Calculated results with some random noise added

{"compound": "wurtzite GaN", "space_group": "P63mc", "system": "Fe_Ga substitutional defect with the V_N defect as its nearest neighbour", "method": "approximate HSE06", "+3/+2 ionization level above the VBM [eV]": 0.02}
{"compound": "quartz-type GeO2", "system": "N on O's site next to Y on Ge's site", "method": "approximate HSE06", "remark": "N_O–Y_Ge can rearrange into a lower defect; Y_Ge can rearrange into a lower defect", "fixed-charge binding energy for N_O(0) + Y_Ge(0) → N_O–Y_Ge(0) [eV]": 1.31}
{"compound": "hexagonal BN", "system": "Mg_B-Si_B complex", "method": "approximate HSE06", "thermodynamic charge transition level (+1/0) from the valence band [eV]": 1.46}
{"compound": "β-Ga2O3", "space_group": "C2/m", "system": "N on the O site", "method": "approximate HSE06", "ε(+2/+1) − E_V [eV]": 1.29}